Estimates from a network trained on simulations for possibly hypothetical materials (not first-principles results)

ML-r2SCAN run on V2FeSi2 (C2/m, No. 12), (20-1) surface finished: work function Φ = 4.33 eV